Properties predicted by machine learning for possibly hypothetical materials (not simulated directly)

Task: estimate the ML-r²SCAN with HSE06 band edges result for a fluorine dopant on an oxygen site in BiTa$_7$O$_{19}$ (P$\bar{6}$c2) (under the most favorable growth conditions for the defect) (remark: further charges may be stable).
Answer: defect formation energy at mid-gap -0.57 eV

Q: What does ML-DFT (r2SCAN) give for YF$_2$Ru$_2$ (P4/nmm)?
A: The formation enthalpy is -2.00 eV/atom.